Surrogate-model predictions

{"formula": "barium orthostannate (001)/Ba2NF(0001) stack", "xc": "ML-estimated r²SCAN+rVV10", "interfacial work of separation [J/m²]": 0.4}
{"formula": "Y(0001) on YVO4(100) (zircon structure)", "xc": "ML-estimated r²SCAN+rVV10", "remark": "this method failed a lab check: a work of adhesion's change between two substrates", "interfacial work of separation [J/m²]": 2.29}
{"formula": "P-3m1 La2O2S(01-11) on R-3m NaLuS2(10-14)", "xc": "ML-estimated r²SCAN+rVV10", "interfacial work of separation [J/m²]": 1.21}
{"formula": "Pt2Ge(11-21)/rubidium selenide (111) stack", "xc": "ML-estimated r²SCAN+rVV10", "remark": "this method failed a lab check: work of separation", "interfacial work of separation [J/m²]": 0.56}
{"formula": "chromium aluminum carbide (0001)/SrCaGe(100) stack", "xc": "ML-estimated r²SCAN+rVV10", "remark": "this method failed a lab check: work of separation", "interfacial work of separation [J/m²]": 1.29}
{"formula": "Cr5B3(001)/ditungsten boride (001) stack", "xc": "ML-estimated r²SCAN+rVV10", "interfacial work of separation [J/m²]": 7.65}
{"formula": "Mo3Te4(10-11)/trimolybdenum silicide (100) stack", "xc": "ML-estimated r²SCAN+rVV10", "interfacial work of separation [J/m²]": 2.36}
{"formula": "P63/mmc Ti3Al(10-10) on P63/mmc Er(0001)", "xc": "ML-estimated r²SCAN+rVV10", "interfacial work of separation [J/m²]": 3.04}
{"formula": "neodymium oxyselenide (0001)/lead metaantimonate (11-20) stack", "xc": "ML-estimated r²SCAN+rVV10", "interfacial work of separation [J/m²]": 1.53}
{"formula": "LaZn(110)/calcium metaniobate (010) stack", "xc": "ML-estimated r²SCAN+rVV10", "remark": "this method failed a lab check: work of separation", "interfacial work of separation [J/m²]": 1.79}
{"formula": "Cu3Au(110)/monoclinic molybdenum dioxide (10-1) stack", "xc": "ML-estimated r²SCAN+rVV10", "interfacial work of separation [J/m²]": 1.26}
{"formula": "YGe(010)/BaMg2Sb2(0001) stack", "xc": "ML-estimated r²SCAN+rVV10", "remark": "this method failed a lab check: work of separation", "interfacial work of separation [J/m²]": 1.31}
{"formula": "I222 Ag2BaSnS4(100) on R-3m CdCN2(01-12)", "xc": "ML-estimated r²SCAN+rVV10", "interfacial work of separation [J/m²]": 0.46}
{"formula": "Os(0001) on In2O3(11−20) (corundum structure)", "xc": "ML-estimated r²SCAN+rVV10", "remark": "this method failed a lab check: a work of adhesion's change between two substrates", "interfacial work of separation [J/m²]": 1.96}
{"formula": "scandium antimonide (100)/InGaAs2(001) [zincblende (100)] stack", "xc": "ML-estimated r²SCAN+rVV10", "remark": "this method failed a lab check: work of separation", "interfacial work of separation [J/m²]": 1.27}
{"formula": "Fm-3m Pd(100) on P63/mcm Zr5Si3(10-10)", "xc": "ML-estimated r²SCAN+rVV10", "interfacial work of separation [J/m²]": 5.21}